Machine-learning estimates for possibly hypothetical materials (not simulated directly):

| Compound | Space group | Method | Estimated energy band gap [eV] |
|---|---|---|---|
| Cr2 La1 Tc6 Th2 | I4/mmm | ML-DFT (PBEsol) | 0.00 |
| Ba2 Ca1 Os2 | C2/m | ML-r2SCAN meta-GGA | 0.00 |
| Ga5 Mn10 Mo1 Ru12 | R-3m | ML-r2SCAN meta-GGA | 0.00 |
| Ba1 Rh2 Zn3 | Cmcm | ML-r2SCAN meta-GGA | 0.00 |